Machine-learning estimates, not calculations

cubic indium oxide, Hf_{In}–Co_{i} center by surrogate HSE06 hybrid DFT (remark: shallow levels aren't counted) -> (+3/+2) triple donor level above the valence band 1.55 eV
anatase titanium dioxide (I4_1/amd, no. 141), F_{O}–Co_{i} center by estimated HSE06 hybrid DFT (remark: shallow levels aren't counted) -> (+3/+2) triple donor level above the valence band 2.62 eV
4H-silicon carbide (P6_3mc, no. 186), F_{C}–S_{C} center by surrogate HSE06 hybrid DFT (remark: shallow levels aren't counted) -> (+1/0) donor level above the valence band 2.76 eV
zircon-type ZrSiO4, Be_{Zr}–N_{O} center by ML-predicted HSE06 hybrid DFT (remark: shallow levels aren't counted) -> (+1/-1) transition level above the valence band 2.34 eV